# Values estimated by a neural network for possibly hypothetical materials (not calculations)

Formula  Space group  Theory  Universal anisotropy index
S8 Sc3 Tm9 Zn1  P-1, #2  ML-r2SCAN meta-GGA  0.63